Estimated by a model fitted to DFT

We ran estimated HSE06 on Be replacing a C atom beside an Al atom occupying a Si site in 4H-SiC and found that its reaction energy gain for Al_Si(0) + Be_C(+1) → Al_Si–Be_C(+1) is 1.34 eV.

We ran estimated HSE06 on As on Al's site next to P on Al's site in α-Al2O3 (remark: shallow levels aren't counted) and found that its transition level above valence band (+2/0) is 4.62 eV.

When a Li_i interstitial beside a B_Si substitution in diamond cubic Si is calculated with estimated HSE06, the neutral-state association energy is 1.48 eV.

We ran estimated HSE06 on I occupying one Sb site in the first coordination shell of one Ge atom in place of a host Ga atom in zinc-blende GaSb (remark: shallow levels aren't counted) and found that its depth of the +3/+1 level below the CBM is 0.58 eV.

We ran ML-predicted HSE06 on the I_O-H_i complex in cubic Y2O3 (remark: shallow levels aren't counted) and found that its position of the +4/+3 level above the VBM is 0.2 eV.

When Al_i [0] in α-quartz SiO2 is calculated with ML-HSE06, the migration energy is 1.08 eV.

When Fe substituting for Al paired with Zn on the Al site in wurtzite AlN is calculated with ML-predicted HSE06 (remark: shallow levels aren't counted), the (+1/0) level measured from the valence band maximum is 0.23 eV.

When a complex of Fe in place of one In atom and interstitial Mn in CuAu-type InGaAs2 (an ordered alloy) is calculated with estimated HSE06, the binding energy (positive if they attract) (between neutral defects) is 1.01 eV.

When B on Zr's site next to interstitial Cu in monoclinic ZrO2 is calculated with estimated HSE06, the binding energy (attraction positive) for B_Zr(-1) + Cu_i(+1) → B_Zr–Cu_i(0) is 1.53 eV.

When Ti on the Si site paired with a Si vacancy in CoSi2 (Fm-3m) (fluorite-type) is calculated with ML-estimated r2SCAN, the migration barrier is 2.04 eV.

When a nearest-neighbor pair of a vacant Ga site and Ag at a Ga site in zinc-blende GaP is calculated with ML-estimated HSE06 (remark: shallow levels aren't counted), the -3/-4 ionization level above the VBM is 1.63 eV.

When tungsten at a hafnium site beside a copper atom occupying a hafnium site in monoclinic HfO2 is calculated with ML-estimated HSE06, the binding energy for Cu_Hf(-2) + W_Hf(+1) → Cu_Hf–W_Hf(-1) is 1.45 eV.